Values estimated by a neural network for real and hypothetical materials (not calculations)

crystal  space group  theory  result
BaCaGe  No. 62  ML-r²SCAN  vib. free energy (600 K) -221 meV atom⁻¹
V$_{3}$Sb$_{2}$S$_{6}$  No. 193  ML-r2SCAN+rVV10  modulus of elasticity 77 GPa